Rough figures, taken from calculations and perturbed at random.

For the binding energy (positive if they attract) (Fermi level at mid-gap) for the complex formed by an O dopant on a N site and an O dopant on a N site in beta-trisilicon tetranitride, the approximate DFT-HSE06 value is -0.41 eV.
Note on diffusion of interstitial Br in tetragonal strontium titanium oxide (I4/mcm, q=+1) (remark: The lowest form's or the saddle's largest moves, in the smaller cell and then in HSE06, add up to over 0.8 Å, so HSE06's value is less sure): migration barrier (in all three dimensions) with approximate DFT-r2SCAN is 1.54 eV.
If approximate DFT-r2SCAN is used for Pb substituting for Ge or Si at the interface between Si0.5Ge0.5 and the Ge(001) substrate (areal density 0.78 × 10¹⁴ cm⁻²) (remark: the alloy is an ordered stand-in), the resulting segregation energy (from the interior of Si0.5Ge0.5) is 0.0 eV.
With approximate DFT-HSE06, the binding energy (positive if they attract) (between neutral defects) for the complex formed by a C dopant on a N site and an O dopant on a N site in h-boron nitride is 3.6 eV.
Question: For an orthorhombic LaScO3 (100)/cubic Si (110) junction, what is the valence offset (film less substrate) in approximate r²SCAN+rVV10 with HSE06 band edges? Answer: about -3.8 eV.
Our approximate DFT-r2SCAN estimate of the transition level above valence band (+1/0) for the complex formed by a La dopant on a Hf site and a Zr dopant on a Hf site in ferroelectric orthorhombic hafnium dioxide (remark: the host may rearrange around La_Hf–Zr_Hf(+1)) is about 0.3 eV.
For the transition level above valence band (+6/+5) for the complex formed by a N dopant on an O site and a Li interstitial in monoclinic hafnium dioxide (remark: N_O–Li_i(+6) may not be converged; N_O–Li_i(+5) may not be converged), the approximate DFT-HSE06 value is 0.78 eV.
The lowest energy found relative to the nearest pair (charge 0, 4.03 Å apart) that approximate DFT-r2SCAN assigns to the complex formed by a F dopant on an O site and a N dopant on an O site in monoclinic hafnium dioxide (P21/c) is 0.24 eV.
We consider Se_As at the Al0.25Ga0.75As/GaAs(001) interface (areal density 1.56 × 10¹⁴ cm⁻²), for which the approximate DFT-r2SCAN partition energy (inside Al0.25Ga0.75As less inside GaAs) is -0.1 eV.
Note on the Nb–vacancy pair moving on the Ti sublattice in titanium mononitride (TiN): migration barrier (in all three dimensions) with approximate DFT-r2SCAN is 4.50 eV.
When Sn incorporated on Ge or Si sites at the boundary between the Ge layer and the underlying Si(110) (areal density 1.59 × 10¹⁴ cm⁻²) is treated with approximate DFT-HSE06, the segregation energy (from the interior of Si) is 0.04 eV.
For a system consisting of the complex formed by an In dopant on a Ga site and a S dopant on an As site in gallium(III) arsenide (GaAs), the approximate DFT-HSE06 binding energy (positive if they attract) (between neutral defects) is 0.1 eV.
Evaluating the metastable transition level below conduction band (-1/-2) for Sn on Hf's site next to Sn on Hf's site in monoclinic HfO2 (P21/c) with approximate DFT-HSE06 gives about 1.14 eV.
The approximate r²SCAN+rVV10 with HSE06 band edges hole barrier for orthorhombic ZrO2 (100) contacted by tetragonal TiGa3 (112) (remark: this method failed a lab check: a barrier's change between two metals on one substrate) is 4.35 eV.
